Surrogate-model predictions

crystal; method; remark; work of separation [J/m²]
Nb4AlC3(0001) (P6_3/mmc)/SnF3(111) (Fm-3m); surrogate r2SCAN+rVV10; this method failed a lab check: work of separation; 1.49
Pd(100) (Fm-3m)/MoP(10-11) (P-6m2); surrogate r2SCAN+rVV10; -; 4
Pa(101) (I4/mmm)/YP(100) (Fm-3m); surrogate r2SCAN+rVV10; -; 1.93
HfMo2(100) (Fd-3m)/TiIr3(110) (Pm-3m); surrogate r2SCAN+rVV10; -; 6.12
HfH2(112) (I4/mmm)/Ta2AlC(0001) (P6_3/mmc); surrogate r2SCAN+rVV10; -; 3.02
CoSn2(101) (I4/mcm)/NiSi2(111) (Fm-3m); surrogate r2SCAN+rVV10; -; 1.73
TaMoN(001) (P4/nmm)/Cu3Au(100) (Pm-3m); surrogate r2SCAN+rVV10; -; 2.04
Fd-3m LaPt2(111) on P63mc BeO(0001)A; surrogate r2SCAN+rVV10; this method failed a lab check: work of separation; 2.37
CoSn2(101) (I4/mcm)/LiNbO2(0001) (P6_3/mmc); surrogate r2SCAN+rVV10; this method failed a lab check: work of separation; 0.93
LaPt2(110) (Fd-3m)/GaN(110) (F-43m); surrogate r2SCAN+rVV10; this method failed a lab check: work of separation; 2.22
NbGe2(0001) (P6_222)/XeF3(10-1) (P2_1/c); surrogate r2SCAN+rVV10; this method failed a lab check: work of separation; 3.56
Na(110) (Im-3m)/Mg3Nb6O11(11-20) (P-3m1); surrogate r2SCAN+rVV10; this method failed a lab check: work of separation; 1.28
Fd-3m ScNi2(111) on P-3m1 ZrSe2(0001); surrogate r2SCAN+rVV10; this method failed a lab check: work of separation; 1.88
ZnGeO3(0001) (R-3)/Ge2Sb2Te5(0001) (P-3m1); surrogate r2SCAN+rVV10; -; 0.44
P6/mmm LaCu2(10-11) on I-4 Zr3Te(110); surrogate r2SCAN+rVV10; -; 2.8
Mo2C(010) (Pbcn)/YZn(100) (Pm-3m); surrogate r2SCAN+rVV10; -; 3.71
Ti8C5(01-12) (R-3m)/ZnAl2Te4(100) (I-4); surrogate r2SCAN+rVV10; this method failed a lab check: work of separation; 1.32
SiO2(100) (P4_32_12)/Ag2BaS2(0001) (P-3m1); surrogate r2SCAN+rVV10; -; 1.24
NbRu(101) (P4/mmm)/Mg3P2O8(011) (P2_1/c); surrogate r2SCAN+rVV10; this method failed a lab check: work of separation; 0.94
Mo3B2(100) (P4/mbm)/BaAg2(112) (Imma); surrogate r2SCAN+rVV10; -; 2.08
NbP(101) (I4_1md)/HfPdSn(100) (F-43m); surrogate r2SCAN+rVV10; this method failed a lab check: work of separation; 2.86
K(111) (Im-3m)/V3Si(111) (Pm-3n); surrogate r2SCAN+rVV10; -; 0.94
R-3m PtCoO2(0001) on Pnma LaBO3(100); surrogate r2SCAN+rVV10; this method failed a lab check: work of separation; 2.39
Nb3B2(111) (P4/mbm)/LaOF(101) (P4/nmm); surrogate r2SCAN+rVV10; this method failed a lab check: work of separation; 1.35